Estimates for ideal, clean interfaces

trigonal CaI<sub>2</sub>(0001)/orthorhombic MoO<sub>3</sub>(100) was studied in ML-predicted r²SCAN+rVV10, where its work of separation equals 0.15 J/m².